Calculated results with some random noise added

| compound | space group | system | functional | remark | result |
|---|---|---|---|---|---|
| CaF2 | Fm-3m | Mg migration by the vacancy mechanism, fluorite-type, on Ca's site, paired with a vacancy of Ca, charge -2 | approximate HSE06 | - | barrier to long-range migration in three dimensions 1.51 eV |
| SiC | P63mc | aluminum–vacancy pair moving on the silicon sublattice, 4H, doubly negative, unpaired electrons: 3 | approximate r2SCAN | The lowest form has the vacancy as far from the guest as the definition allows, so they may repel, and be kept together only by the definition; If the spin changes on the way, to 1 unpaired electrons, the barrier in r2SCAN could be as low as 3.64 eV | migration energy for two-dimensional diffusion in the (0 0 1) plane 3.64 eV |